Values estimated by a neural network for known or invented materials (not first-principles results)

ML-r2SCAN+rVV10 run on a-Al0.45In0.37Li0.1Si0.08Ox (remark: a learned potential made the glass) finished: density ρ = 4.54 g/cm^3
ML-HSE06+SOC run on InP0.8125As0.1875–Ga0.0625Al0.9375Sb heterointerface on InP(001) (remark: this method failed a lab check) finished: valence band offset ΔE_v (positive if lower in the second layer) = -0.82 eV
ML-r2SCAN+U run on Sr3CoRhO6 (P-1) finished: hole effective mass m_h* = 5.3 m₀
ML-r2SCAN+rVV10 run on amorphous Si49Al33Y18 oxynitride with 5% N (remark: a learned potential made the glass) finished: density ρ = 3.15 g/cm^3
ML-r2SCAN run on Ba2Cu3Pd3O8 (P21/c), neutral vacant Ba site (Va_Ba), under barium-rich conditions finished: E_form = 7.24 eV
ML-DD-RSH-CAM run on CsMgV3O9 (P-6c2), vacant O site (Va_O) (remark: further charges may be stable) finished: (+/0) donor level above the valence band = 5.36 eV
ML-r2SCAN run on amorphous SiO2/HfO2 stack with a layer of tungsten oxide at a cation areal density of 3.6×10¹⁴ cm⁻² (remark: a learned potential made the glass; this method failed a lab check; the HfO2 is largely crystalline) finished: V_th shift = -0.222 V
ML-r2SCAN with HSE06 band edges run on ScPd2Ga–AlGaAs2(001) interface (remark: this method failed a lab check) finished: Φ_Bn = 0.74 eV
ML-r2SCAN run on La8Co2Pd3 (C2/m) finished: modulus of rigidity = 11.7 GPa
ML-r2SCAN+rVV10 with HSE06 band edges run on Y2O3(110) (bixbyite structure)–TiAl(101) interface finished: Φ_Bn = 1.52 eV
ML-r2SCAN run on Sr2La2O5 (P21/m) finished: predicted band gap = 3.43 eV
ML-r2SCAN run on a-Si0.714N0.286:H (9 at.% H, 2.346 g/cm3) (remark: a learned potential made the glass) finished: static relative permittivity ε_r = 12.7
an ML model of an optimally tuned hybrid with spin-orbit coupling run on AlBO3 (P21) finished: predicted band gap = 9.74 eV
ML-r2SCAN with HSE06's shift run on amorphous Al61Si39 oxynitride with 41% N (remark: a learned potential made the glass; this method failed a lab check) finished: predicted Tauc gap = 5.00 eV
ML-HSE06 run on Ba3CoGe5O14 (C2) finished: predicted band gap = 3.67 eV
ML-HSE06 run on Rb2Hf3OF12 (R-3m) finished: high-frequency dielectric constant = 2.38
ML-r2SCAN run on Ta5GaSi2 (I4/mcm), Ga and Si on each other's sites, charge: 0 finished: antisite pair formation energy (nearby sites) = 0.45 eV
ML-r2SCAN run on Ru (P63/mmc), dilute Y solute finished: ΔH_sol (elemental solute reference) = 1.63 eV
ML-r2SCAN run on Cs4Pd2PbSi (Pmmn), (100) surface plane finished: surface energy γ = 0.15 J m-2
ML-r2SCAN+rVV10 with HSE06 band edges run on cubic KMgF3(100)/hexagonal MoSe2(0001) finished: valence band offset ΔE_v (positive if lower in the substrate) = -3.81 eV
ML-r2SCAN run on ScZn4Ga (P6/mmm), (20-21) surface plane finished: work function = 4.13 eV
ML-r2SCAN+U run on AlRuVO5 (P2/c), at 300 kelvin finished: isotopically pure κ_ph = 16.5 W/m·K
ML-r2SCAN+rVV10 run on 1L-HfSe2/Mo(110) finished: unrelaxed work of separation W_sep = 1.57 J m-2
ML-r2SCAN run on FeNb5O14 (R-3m) finished: bulk elastic modulus = 147 GPa